Estimated by a model fitted to DFT

Task: estimate the estimated r²SCAN+rVV10 result for hexagonal Ti2AlC(0001)/tetragonal MnPd(110).
Answer: work of separation 4 J/m²

Task: estimate the estimated r²SCAN+rVV10 result for cubic CaF2(110)/monoclinic Cu2GeS3(010).
Answer: work of separation 0.77 J/m²

Task: estimate the estimated r²SCAN+rVV10 result for tetragonal ZrS(001)/cubic TiNiSn(100) (remark: this method failed a lab check: work of separation).
Answer: work of separation 1.58 J/m²

Task: estimate the estimated r²SCAN+rVV10 result for hexagonal Y5Ge3(10-10)/cubic PrMg2(110).
Answer: work of separation 2.18 J/m²

Q: What does estimated r²SCAN+rVV10 give for orthorhombic Ni2Si(101)/orthorhombic ZrSi2(021)?
A: The work of separation is 3.4 J/m².

Q: What does estimated r²SCAN+rVV10 give for rhombohedral PdCoO2(01-15)/tetragonal Mo2B(211)?
A: The work of separation is 3.55 J/m².

Task: estimate the estimated r²SCAN+rVV10 result for cubic Au(111)/orthorhombic Sr2PdO3(101) (remark: this method failed a lab check: work of separation).
Answer: work of separation 0.98 J/m²

Q: What does estimated r²SCAN+rVV10 give for cubic AlAs(111)A/rhombohedral RbLuSe2(0001)?
A: The work of separation is 0.32 J/m².

Q: What does estimated r²SCAN+rVV10 give for TiO2-terminated SrTiO3(001) (cubic perovskite type) covered by Al3Sc(111) (remark: this method failed a lab check: a work of adhesion's change between two substrates)?
A: The work of separation is 1.49 J/m².

Task: estimate the estimated r²SCAN+rVV10 result for trigonal Ni2In3(0001)/cubic TaC(100).
Answer: work of separation 1.35 J/m²

Q: What does estimated r²SCAN+rVV10 give for monoclinic InNbO4(010)/rhombohedral Sr3P2O8(0001)?
A: The work of separation is 1.06 J/m².

Q: What does estimated r²SCAN+rVV10 give for cubic PdAs2(111)/orthorhombic SrCaGe(001) (remark: this method failed a lab check: work of separation)?
A: The work of separation is 1.77 J/m².